Estimates, from a fitted model

compound | ML-estimated enthalpy of formation [eV per atom]
F₅Pa, -3.9
Ba₃O₁₁Pu₃Zn₂, -3.1
UZnO₄, -2.8
U3Tl2Mo3S19, -0.9
Ca2MgUO6, -3.4
ThPt₂, -1.2
YbPaS₄, -2.0
Ba₄O₁₁P₂Th, -3.4
ThS₃, -1.8
P2₁/c PuI₂, -1.5
CrO6U, -2.4
UGe, -0.50
AgAm₂BrTe₃, -1.3
Pu₀.₀₃La₀.₉₇H₂.₉, -0.61
UB₆H₄O₁₄, -2.3
Ca0.3PuPb0.7O3, -2.8
Gd₀.₃U₀.₇CoO₂.₉₆₈, -2.8
UAl₁.₁Cu₀.₉, -0.23
U2InGe2, -0.43
PuSe₂, -1.6
UHg3O6, -1.6
U₆TiBi₃N₇, -1.4
U₂O₃, -3.4
UMn₄Si₄, -0.43